an ML model of a dielectric-dependent hybrid with spin–orbit coupling gives the β-Al<sub>0.75</sub>In<sub>0.5</sub>Ga<sub>0.75</sub>O<sub>3</sub>–β-Ga<sub>0.75</sub>Al<sub>1.25</sub>O<sub>3</sub> heterointerface on a (−201) β-Al<sub>1.5</sub>In<sub>0.5</sub>O<sub>3</sub> substrate (remark: this method failed a lab check) an electron barrier from the first layer into the second of 0.79 eV.
an ML model of the study of adsorption in HSE06+D4 (starting from r2SCAN's structures) gives the (01-18) surface of OPd<sub>3</sub>Te<sub>3</sub> (space group R-3, #148) an adsorption energy of H by HSE06+D4 of -0.40 eV.
ML-r2SCAN and HSE06 gives LaCuF6 (space group R-3m) a static dielectric constant of 12.6.
ML-r2SCAN predicts that As<sub>3</sub>Cd<sub>2</sub>O<sub>18</sub>SrV<sub>3</sub> (space group P2<sub>1</sub>/c, #14) (remark: without LO-TO splitting) has a highest zone-center phonon frequency of 1001 cm-1.
ML-r2SCAN predicts that Ag<sub>16</sub>CuGa<sub>4</sub>Ru (space group P2/m, #10) has a plasma frequency of 5.03 eV.
ML-PBEsol predicts that Ge<sub>3</sub>TiZr<sub>2</sub> (space group P321, #150) has a phonon-limited resistivity at 300 K of 43.4 μΩ cm.
ML-r2SCAN+rVV10 predicts that Al<sub>2</sub>Cu<sub>2</sub>Mg<sub>3</sub>S<sub>9</sub>Sn (space group Pmma, #51) (300 K) has an isotopically pure lattice thermal conductivity of 4.6 W/(m K).
ML-r2SCAN gives a Hf<sub>3</sub>Li/a-ZrO<sub>2</sub> gate stack (remark: a learned potential made the glass; this method failed a lab check) an effective work function of 3.64 eV.
ML-r2SCAN with HSE06 band edges predicts that a Li vacancy (V<sub>Li</sub>) in Li<sub>3</sub>SbS<sub>4</sub> (lithium tetrathioantimonate) (space group I-42m, #121) (Δμ at the growth limit of lowest defect ΔH<sub>f</sub>) (remark: further charges may be stable) has a formation energy with Fermi level in mid gap of 0.90 eV.
ML-r2SCAN predicts that a-SiO<sub>2</sub>/a-HfO<sub>2</sub> (W oxide layer) (remark: a learned potential made the glass; this method failed a lab check; the HfO2 is largely crystalline) has a threshold shift of -0.222 V.
ML-HSE06 gives a Mo vacancy (V<sub>Mo</sub>) in MoN<sub>3</sub>Sc (space group P2<sub>1</sub>/m, #11) (remark: further charges may be stable) a transition level above valence band (0/-1) of 1.97 eV.
ML-HSE06 gives a Ba vacancy (V<sub>Ba</sub>) in Au<sub>2</sub>BaS<sub>2</sub> (space group I4<sub>1</sub>/amd, #141) (remark: further charges may be stable) a transition level above valence band (0/-1) of 0.08 eV.